Estimates, from a fitted model

For each compound: ML-estimated bulk modulus B [GPa]; ML-estimated mean atomic volume [Å³ per atom]; ML-estimated formation enthalpy [eV atom⁻¹]
Zr0.9Ti0.1C is 220 13.0 -1.05
ZnLi2O2 is 90 9.7 -1.98
GaSm is 63 25 -0.70
LiBa3AsSe5 is 35 29 -1.63
CrLaSe3 is 80 22 -1.48
Cs2MgC2O6 is 40 15.5 -2.14
NdFePO0.82F0.18 is 110 16.0 -2.08
PrFe2 is 80 17.7 -0.01
Pb3ZnNb2O9 is 110 13.5 -2.10
GaIn2NaTe5 is 21 33 -0.54
Co0.11Ni0.86Bi0.99As0.6222P0.3978O5 is 80 12.7 -1.59
rhombohedral Ca2.73Mg0.987Fe0.01Mn0.002C2O4.271 (R-3) is 80 13.4 -2.36
Pb2Cu2AlSe2O2 is 66 17.3 -1.04
CrAgTbO5 is 90 13.9 -2.18
Tm5Pr3O12 is 150 14.6 -3.86
Cu2.49Ga0.51S4 is 80 17.5 -0.36
VB0.6Ga1.4 is 140 13.3 -0.34
HPt is 210 8.8 0.09
Na6Fe2O5 (C2/m) is 52 14.4 -1.59
CeRe3Yb (P4mm) is 150 19.7 -0.14
Zr0.5Sc0.42F3.58 is 64 13.7 -4.03
hexagonal PdSi1.2P0.8 (P6/mmm) is 130 15.8 -0.42
ReNaO3 is 170 11.4 -1.80
Ti2B2P4O17 is 38 12.4 -2.69
Nb2PdSe7 is 43 22 -0.69
Mn2Ba3K2As6O21 is 58 15.0 -2.12
Y2Al17 (R-3m) is 79 18.2 -0.23
Mo5In3 is 160 17.7 0.11
AlCo3N4 is 200 9.9 -0.30
Pd0.89Pt0.11 is 210 14.8 -0.03
MoTmO3 is 180 11.9 -2.93
Bi2Fe2Sr4Ta2O15 is 140 13.5 -2.60